According to ML-DFT (r2SCAN), LaNiZn2Al in Imm2 has a K<sub>0</sub> of 85 GPa.

At the ML-hybrid DFT (HSE06) level, a-Al<sub>15</sub>Sb<sub>15</sub>Te<sub>70</sub> (remark: a learned potential made the glass) shows an estimated gap without tail states of 1.4 eV.

At the ML-r²SCAN+rVV10 level, an Au(111) coating on BaWO<sub>4</sub>(101) (remark: this method failed a lab check) shows a W<sub>sep</sub> of 0.4 J m⁻².

According to ML-DFT (PBEsol), AlTa<sub>6</sub>Sb in Pm-3, no. 200 has a K<sub>0</sub> of 194 GPa.

At the ML-DFT (r2SCAN) level, Hf<sub>10</sub>Se<sub>7</sub> in C2/m, no. 12 shows a resistivity ρ at 300 K of 110 μΩ-cm.

According to ML-r²SCAN+rVV10, amorphous 67In<sub>2</sub>O<sub>3</sub>·22Y<sub>2</sub>O<sub>3</sub>·11P<sub>2</sub>O<sub>5</sub> (remark: a learned potential made the glass) has a Young's modulus of elasticity of 99 GPa.

At the ML model of a dielectric-dependent hybrid + spin-orbit coupling level, β-Al0.75In0.5Ga0.75O3/β-Ga2O3 on β-In0.25Ga1.75O3(010) (remark: this method failed a lab check) shows a valence band lineup (β-Al<sub>0.75</sub>In<sub>0.5</sub>Ga<sub>0.75</sub>O<sub>3</sub> measured from β-Ga<sub>2</sub>O<sub>3</sub>) of 0.0 eV.

At the ML-DFT (r2SCAN) level, a (111)-oriented MgBa<sub>2</sub>C<sub>2</sub>O<sub>7</sub> surface in Cmm2, no. 35 shows a VBM depth below vacuum of 5.0 eV.

At the ML-DFT (r2SCAN) level, NpYRb<sub>2</sub>O<sub>6</sub> in Fm-3m, no. 225 shows an effective mass of a hole (m*<sub>h</sub>) of 2.6 m_0.

According to ML-hybrid DFT (HSE06), In<sub>5</sub>Tl<sub>6</sub>AuCs<sub>8</sub> in R-3c, no. 167 has an estimated VBM–CBM gap of 0.9 eV.

According to ML-r²SCAN+rVV10, Sn<sub>2</sub>Bi<sub>4</sub>Hg<sub>3</sub> in P-1, no. 2 has a shear modulus μ of 10 GPa.

At the ML-r²SCAN+rVV10 level, Ba3Zn2Ir3 in P42/nmc shows an estimated VBM–CBM gap of 0.0 eV.

At the ML-r²SCAN+rVV10 with HSE06 band edges level, the single-layer PdSe<sub>2</sub>/Cu(111) interface (remark: this method failed a lab check) shows an n-type SBH of 0.9 eV.

At the ML-DFT (r2SCAN) level, a (11-2)-oriented C<sub>3</sub>Sb<sub>5</sub>As surface in P-1, no. 2 shows an E<sub>vac</sub> − E<sub>F</sub> of 4.3 eV.

According to ML-r²SCAN+rVV10 with HSE06 band edges, hexagonal Ru(10-10) on top of monoclinic SrGa<sub>4</sub>O<sub>7</sub>(100) (remark: this method failed a lab check) has an n-type SBH of 1.3 eV.

According to ML-hybrid DFT (HSE06), InAg<sub>2</sub>NaCl<sub>6</sub> in R3, no. 146 has a clamped-ion dielectric permittivity ε(∞) of 3.2.